Surrogate-model predictions

V-terminated V3Si(111) (A15 structure) covered by Pb(111) was studied in surrogate r²SCAN+rVV10 (remark: this method has passed no lab check, and failed one on pairs that react), where its separation work equals 2.35 J/m2. Within surrogate r²SCAN+rVV10, I4/mmm TaNi2(001) on P63/mmc Ti(0001) is found to have an ideal work of separation (W_sep) of 4.81 J/m2. SrMoO4(001) (scheelite structure) covered by Be(0001) was studied in surrogate r²SCAN+rVV10 (remark: this method failed a lab check: a work of adhesion's change between two substrates), where its separation work equals 0.46 J/m2. tetragonal Ba2Nb5O9(001) on a 413 MAX phase AlTi4N3(0001) substrate was studied in surrogate r²SCAN+rVV10, where its ideal work of separation (W_sep) equals 2.52 J/m2. I4/mcm CoSn2(101) on R-3m KLaTe2(11-20) was studied in surrogate r²SCAN+rVV10 (remark: this method failed a lab check: work of separation), where its ideal work of separation (W_sep) equals 0.72 J/m2. Within surrogate r²SCAN+rVV10, Im-3m Li(111) on P-3m1 CaO2H2(0001) (remark: this method failed a lab check: work of separation) is found to have an ideal work of separation (W_sep) of 0.61 J/m2. Pm-3n Mo3Ga(100) on Fd-3m ScNi2(100) was studied in surrogate r²SCAN+rVV10, where its ideal work of separation (W_sep) equals 5.05 J/m2. Within surrogate r²SCAN+rVV10, cubic MgAg(110) on a cubic BeSe(110) substrate (remark: this method failed a lab check: work of separation) is found to have an ideal work of separation (W_sep) of 0.52 J/m2. Within surrogate r²SCAN+rVV10, cubic ScPd3(111) on a rhombohedral LaAlO3(0001) substrate (remark: this method failed a lab check: work of separation) is found to have an ideal work of separation (W_sep) of 1.6 J/m2. Na2O(110) (antifluorite structure) covered by Zr(0001) was studied in surrogate r²SCAN+rVV10 (remark: this method failed a lab check: a work of adhesion's change between two substrates), where its separation work equals 1.86 J/m2. I41/amd ScVO4(100) on P-3m1 CaMg2N2(0001) was studied in surrogate r²SCAN+rVV10, where its ideal work of separation (W_sep) equals 0.9 J/m2. I4/m Nb5Te4(110) on Immm RbO(011) was studied in surrogate r²SCAN+rVV10 (remark: this method failed a lab check: work of separation), where its ideal work of separation (W_sep) equals 0.27 J/m2. Fm-3m Au(100) on P21/c Ag2SiS3(001) was studied in surrogate r²SCAN+rVV10 (remark: this method failed a lab check: work of separation), where its ideal work of separation (W_sep) equals 1.03 J/m2. Within surrogate r²SCAN+rVV10, orthorhombic PdSi(011) on an orthorhombic BaGeO3(001) substrate (remark: this method failed a lab check: work of separation) is found to have an ideal work of separation (W_sep) of 1.26 J/m2. α2-Ti3Al(0001) on an antifluorite Na2Te(110) substrate was studied in surrogate r²SCAN+rVV10 (remark: this method failed a lab check: work of separation), where its ideal work of separation (W_sep) equals 1.14 J/m2. Fm-3m Rh(111) on Pnma TiSi(001) was studied in surrogate r²SCAN+rVV10, where its ideal work of separation (W_sep) equals 4.43 J/m2.